compound, theory, remark, n-type Schottky barrier [eV]
ScPd/ZnTe (001) Schottky junction, ML-r²SCAN with HSE06 band edges, this method failed a lab check, 0.90